A missing Zn atom (v_Zn) in AuGe2MgN5Zn (#4) was studied in an ML model of the study of a defect (r2SCAN, against HSE06's band edges, with one trapped carrier's self-interaction removed) (remark: further charges may be stable), where its defect formation energy for a midgap Fermi level, minimized over the allowed atomic chemical potentials equals 4.57 eV.
GaN5Si3 (#6) was studied in ML-r²SCAN, where its total (electronic + ionic) dielectric constant equals 8.0.
The (10-10) surface of Ni2TaSn (P63/mmc) was studied in ML-r2SCAN+rVV10, where its specific surface energy equals 2.15 J/m^2.
bilayer CoI2 was studied in ML-r2SCAN+rVV10 (remark: this method failed a lab check), where its separation work equals 0.217 J/m^2.